{"compound": "Ti3Al/HfO2, interfacial oxygen 4.5 nm⁻²", "method": "ML-DFT-r2SCAN", "remark": "a learned potential made the glass; this method failed a lab check", "effective work function [eV]": 3.68}